Machine-learning estimates.

Compound & Symmetry & Method & Result \\
\hline
In(BC$_4$Br$_4$)$_2$·2H$_2$O & I-42d & ML-r²SCAN+rVV10 & m$_h$ 8 m₀ \\
Li$_7$Hf$_5$O$_{12}$ & P1 & ML-r²SCAN+U & m$_h$ 1.4 m₀ \\
Cu$_2$CoF$_6$ & Cc & ML-r²SCAN+U+rVV10 & m$_h$ 19 m₀ \\
KTa$_3$O$_6$(TeO$_3$)$_2$ & Pbcm & ML-DFT (r2SCAN) & m$_h$ 5 m₀ \\
C$_{11}$K$_{15}$N$_5$O$_6$ & P1 & ML-r²SCAN+rVV10 & m$_h$ 17 m₀ \\
Cs$_3$TiF$_7$ & P4/mbm & ML-DFT (r2SCAN) & m$_h$ 4 m₀ \\
ZnLu$_2$GeO$_6$ & R3 & ML-DFT (r2SCAN) & m$_h$ 3 m₀ \\
SrCu$_4$S$_3$ & Cmcm & ML-DFT (r2SCAN) & m$_h$ 0.5 m₀ \\
GaBiCl$_6$ & P2$_1$/c & ML-r²SCAN+rVV10 & m$_h$ 7 m₀ \\
FrFe$_2$Cl$_7$ & R-3m & ML-r²SCAN+U+rVV10 & m$_h$ 4 m₀ \\
BaMn$_3$Te$_3$Pb$_2$O$_{18}$ & P-1 & ML-DFT (r2SCAN) & m$_h$ 5 m₀ \\
CsRb3I4 & Cmmm & ML-r²SCAN+rVV10 & m$_h$ 2.5 m₀ \\
Y$_2$Ni$_2$O$_5$ & C2/m & ML-r²SCAN+U & m$_h$ 3.0 m₀ \\
C$_{28}$H$_{14}$Cl$_2$N$_4$ & P-1 & ML-r²SCAN+rVV10 & m$_h$ 5 m₀ \\
SrTa$_2$O$_3$(PO$_4$)$_2$ & C2/c & ML-DFT (r2SCAN) & m$_h$ 5 m₀ \\
K$_2$Mn(NH$_2$)$_4$ & P2$_1$/c & ML-DFT (r2SCAN) & m$_h$ 8 m₀ \\
Cd$_3$AsP & P2$_1$/m & ML-DFT (r2SCAN) & m$_h$ 0.3 m₀ \\
BaNbO2(AsO4) & P21/c & ML-DFT (r2SCAN) & m$_h$ 7 m₀ \\
C$_{16}$H$_{17}$NO$_4$S$_2$ & P-1 & ML-DFT (r2SCAN) & m$_h$ 11 m₀ \\
CaBr2 & Cc & ML-r²SCAN+rVV10 & m$_h$ 2.6 m₀ \\
RhSbSe4 & C2/m & ML-r²SCAN+rVV10 & m$_h$ 0.6 m₀ \\
Cs$_4$Hf$_2$Mo$_3$W$_3$O$_{24}$ & C2/c & ML-DFT (r2SCAN) & m$_h$ 15 m₀ \\
C16H9ClO4 & C2 & ML-HSE06 with spin-orbit coupling where it matters, averaged at 300 K, over all directions & average hole effective mass (HSE06) 7 m₀ \\
PdHF$_2$ & P1 & ML-DFT (r2SCAN) & m$_h$ 1.9 m₀ \\